largely disordered NiZr on amorphous HfO2 with 2 O/nm² between them was studied in ML-r²SCAN (remark: a learned potential made the glass; this method failed a lab check), where its WF_eff equals 3.7 eV. Within ML-r²SCAN, the SiO$_2$–Al$_3$Ca interface (remark: a learned potential made the glass; this method failed a lab check) is found to have a WF_eff of 3.1 eV. Within ML-r²SCAN, the Al$_2$O$_3$–Zn$_3$Y interface (remark: a learned potential made the glass; this method failed a lab check) is found to have a WF_eff of 3.5 eV. Within ML-r²SCAN, the HfSiO$_4$–largely disordered Ca$_3$Mo interface (remark: a learned potential made the glass; this method failed a lab check) is found to have a WF_eff of 3.6 eV. the Al$_2$O$_3$–Ti$_3$Cd interface, with 2 interfacial O atoms per nm² was studied in ML-r²SCAN (remark: a learned potential made the glass; this method failed a lab check), where its WF_eff equals 3.7 eV. the ZrO$_2$–WRu interface was studied in ML-r²SCAN (remark: a learned potential made the glass; this method failed a lab check), where its WF_eff equals 4.2 eV. Within ML-r²SCAN, the Al$_2$O$_3$–MnW interface, with 7 interfacial O atoms per nm² (remark: a learned potential made the glass; this method failed a lab check) is found to have a WF_eff of 5.0 eV. Pt3Y on amorphous SiO2 was studied in ML-r²SCAN (remark: a learned potential made the glass; this method failed a lab check), where its WF_eff equals 4.2 eV. the ZrO$_2$–IrRu interface was studied in ML-r²SCAN (remark: a learned potential made the glass; this method failed a lab check), where its WF_eff equals 4.6 eV. the Al$_2$O$_3$–TaV interface was studied in ML-r²SCAN (remark: a learned potential made the glass; this method failed a lab check), where its WF_eff equals 3.8 eV. Within ML-r²SCAN, the Al$_2$O$_3$–Mg$_3$W interface, with 2 interfacial O atoms per nm² (remark: a learned potential made the glass; this method failed a lab check) is found to have a WF_eff of 3.4 eV. Within ML-r²SCAN, the HfO$_2$–crystalline IrW interface (remark: a learned potential made the glass; this method failed a lab check) is found to have a WF_eff of 4.4 eV.